These calculated values have been blurred a little, so none is exact.

Modelling the C impurity occupying Si site 1 in layer 1 of an amorphous Ti₀.₅₀Si₀.₅₀ contact to Si (1 Ti and 4 Si neighbors, wide sample 10) with approximate r²SCAN (VASP, relaxed), one finds that the E_seg relative to the bulk is about -0.5 eV.
Within the approximate r²SCAN+rVV10 approximation, the ideal work of separation (unrelaxed) for monolayer GaSe on Nb(100) (remark: the sheet didn't stay whole) takes the value about 5.0 J/m2.
Turning to substitutional N on Ge or Si sites at the Ge/Si₀.₂₅Ge₀.₇₅(001) interface (0.79×10¹⁴ per cm²) (remark: another sort of site lies lower; the alloy is an ordered stand-in), the approximate DFT (r2SCAN) energy of segregation from the germanium interior to the interface amounts to about -0.03 eV.
The entry for a substitutional Si impurity (Ga or In site) at the In₀.₂₅Ga₀.₇₅As/GaAs(001) interface (1.56×10¹⁴ per cm²) records the approximate hybrid DFT (HSE06) segregation energy E_seg from the In₀.₂₅Ga₀.₇₅As interior as 0.0 eV.
The entry for crystalline Hf3ZrN4 on amorphous Al2O3 (remark: a learned potential made the glass) records the approximate DFT (r2SCAN) work of separation W_sep without relaxation as about 0.99 J/m2.
In the approximate r²SCAN with HSE06 band edges description of V2AlC on AlAs(001) (remark: this method failed its lab check), the Φ_Bp is 1.1 eV.
Evaluating the Φ_Bp for a LaZn (111) [Pm3̄m] contact on SiC₂N₄ (111) [Pn3̄m] (remark: this method failed a lab check: a barrier's change between two metals on one substrate) with approximate r²SCAN+rVV10 with HSE06 band edges gives 3.88 eV.
The approximate r²SCAN+rVV10 with HSE06 band edges functional places the E_v(Ag₂GeO₃) - E_v(CsCl) for P212121 Ag2GeO3(001) on Pm-3m CsCl(110) at about 1.98 eV.
For a complex of H at an interstitial site and Al at the Si position in α-quartz SiO₂, we find the approximate hybrid DFT (HSE06) charge-state transition level (+/0) referenced to the VBM to be 0.5 eV.
The approximate r²SCAN+rVV10 with HSE06 band edges E_v(KAlF₄) - E_v(MgTe₂) for P4/mbm KAlF4(001) on Pa-3 MgTe2(100) is -2.05 eV.
Next is In substituting for Si in atomic layer 3 of the interface between amorphous Ti₀.₅₀Si₀.₅₀ and Si (site 4, coordinated by 1 Ti and 4 Si, sample 1), where approximate r²SCAN (VASP, relaxed, k points: 4, spin orbit: False) puts the Φ_Bn shift at about 0.39 eV.
The approximate DFT (r2SCAN) prediction for the lowest energy found at a separation of 3.65 Å relative to the nearest-neighbor pair (charge state -1) of a complex of S at the O position and Mg at the Ga position in β-Ga₂O₃ is -0.11 eV.
At the approximate r²SCAN+rVV10 with HSE06 band edges level, the E_c(InOBr) - E_c(PtO₂) for a bilayer with InOBr on top of PtO₂ is about 0.46 eV.
What does approximate DFT (r2SCAN) give for the grain boundary segregation free energy of Zn-doped Ir at 900 K? about -0.07 eV.
